Machine-learning estimates, not calculations

Compound; Functional; Remark; Ideal work of separation [J m⁻²]
tetragonal Cu2ZnGeS4(110)/ferroelectric orthorhombic HfO2(210) stack; ML-r²SCAN+rVV10; -; 0.78
hexagonal Sr(0001)/orthorhombic PtGe(011) stack; ML-r²SCAN+rVV10; -; 2.21
Pm-3m ErMg(100) on I4/mmm WSi2(110); ML-r²SCAN+rVV10; -; 3.29
monoclinic ZrS3(001)/trigonal Pr2O3(01-11) stack; ML-r²SCAN+rVV10; -; 0.74
monoclinic HfSe3(001)/TiO2(112) (I4_1/amd) stack; ML-r²SCAN+rVV10; -; 0.25
rhombohedral SrNiF6(11-20)/rock-salt MgO(100) stack; ML-r²SCAN+rVV10; -; 1.03
orthorhombic V2C(010)/orthorhombic InS(010) stack; ML-r²SCAN+rVV10; this method failed a lab check: work of separation; 2.89
P63/mmc ZrNi3(10-10) on Pm-3m YB6(111); ML-r²SCAN+rVV10; -; 3.3
α-Mg3Sb2(0001)/tetragonal Cu2WS4(001) stack; ML-r²SCAN+rVV10; -; 0.56
B2 HoRh(110)/trigonal Sc2C(01-11) stack; ML-r²SCAN+rVV10; -; 2.36
1T-PdTe2(0001)/cubic ScAl3(100) stack; ML-r²SCAN+rVV10; -; 1.54
bcc Li(110)/β-Ta2N(10-10) stack; ML-r²SCAN+rVV10; -; 2.47
cubic LaSe(100)/tetragonal BaZrN2(001) stack; ML-r²SCAN+rVV10; this method failed a lab check: work of separation; 1.21
cubic YZn(110)/D03 LaMg3(110) stack; ML-r²SCAN+rVV10; -; 1.83
cubic Fe(110)/CaCu5-type ThIr5(0001) stack; ML-r²SCAN+rVV10; -; 5.06
Pnnm PtGe2(110) on Fddd SrN6(001); ML-r²SCAN+rVV10; this method failed a lab check: work of separation; 0.37